Surrogate-model predictions

1. K₂PdCl₆(100) with a HfSiS(001) overlayer: ML-predicted r2SCAN+rVV10 (remark: this method failed a lab check: work of separation) work of separation W_sep 0.22 J m-2
2. Ba₂Nb₅O₉(001) with a FePt(001) overlayer: ML-predicted r2SCAN+rVV10 work of separation W_sep 1.95 J m-2
3. SnS(100) with a MgBr₂(0001) overlayer: ML-predicted r2SCAN+rVV10 work of separation W_sep 0.23 J m-2
4. FePt(001) with a RuO₂(100) overlayer: ML-predicted r2SCAN+rVV10 work of separation W_sep 3.33 J m-2
5. In(101) with a HoHg(110) overlayer: ML-predicted r2SCAN+rVV10 work of separation W_sep 1.69 J m-2
6. Pnnm CuSe2(010) on P42/mnm SnO2(110): ML-predicted r2SCAN+rVV10 (remark: this method failed a lab check: work of separation) work of separation W_sep 0.45 J m-2
7. R-3m NaTmS2(0001) on P4mm BaTiO3(100): ML-predicted r2SCAN+rVV10 work of separation W_sep 0.91 J m-2
8. Fd-3m ZrW2(110) on R-3m PtCoO2(0001): ML-predicted r2SCAN+rVV10 work of separation W_sep 7.13 J m-2
9. PrOI(001) with a HfGe₂(010) overlayer: ML-predicted r2SCAN+rVV10 (remark: this method failed a lab check: work of separation) work of separation W_sep 0.32 J m-2
10. BiSe₂(100) with an YPt₃(110) overlayer: ML-predicted r2SCAN+rVV10 (remark: this method failed a lab check: work of separation) work of separation W_sep 2.61 J m-2
11. interface between Ir(001) and VSi₂(0001): ML-predicted r2SCAN+rVV10 (remark: this method has passed no lab check, and failed one on pairs that react) work of separation W_sep 5.66 J m-2
12. LuIr₂(110) with a NbGa₃(001) overlayer: ML-predicted r2SCAN+rVV10 work of separation W_sep 4.15 J m-2
13. RuAs₂(010) with a 4H SiC(0001)A overlayer: ML-predicted r2SCAN+rVV10 work of separation W_sep 3.05 J m-2
14. P42/mnm IrO2(100) on P-43m Cu3TaSe4(110): ML-predicted r2SCAN+rVV10 (remark: this method failed a lab check: work of separation) work of separation W_sep 1.37 J m-2
15. CaWO₄(112) with an YOF(0001) overlayer: ML-predicted r2SCAN+rVV10 work of separation W_sep 0.85 J m-2
16. SrHfO₃(001) with a TiAl(001) overlayer: ML-predicted r2SCAN+rVV10 (remark: this method failed a lab check: work of separation) work of separation W_sep 2.29 J m-2
17. SrIn₂O₄(001) with a TiC(100) overlayer: ML-predicted r2SCAN+rVV10 (remark: this method failed a lab check: work of separation) work of separation W_sep 1.36 J m-2
18. Ge(100) with a WSi₂(001) overlayer: ML-predicted r2SCAN+rVV10 (remark: this method failed a lab check: work of separation) work of separation W_sep 2.1 J m-2
19. hexagonal CdSe(112̄0) with a Ta(110) overlayer: ML-predicted r2SCAN+rVV10 (remark: this method failed a lab check: work of separation) work of separation W_sep 2.14 J m-2
20. interface between Bi(0001) and diamond-type C(110): ML-predicted r2SCAN+rVV10 (remark: this method failed its lab check) work of separation W_sep 1.95 J m-2
21. Ni₅Ge₃(110) with a HfSi(210) overlayer: ML-predicted r2SCAN+rVV10 work of separation W_sep 2.84 J m-2
22. Y₂C(101̄4) with a Hf₅Te₄(110) overlayer: ML-predicted r2SCAN+rVV10 work of separation W_sep 2.08 J m-2
23. P63/mmc TaS2(0001) on Fm-3m Co2MnSi(110): ML-predicted r2SCAN+rVV10 work of separation W_sep 1.54 J m-2
24. Bi₂Se₃(0001) with a SrIn₂P₂(0001) overlayer: ML-predicted r2SCAN+rVV10 work of separation W_sep 0.89 J m-2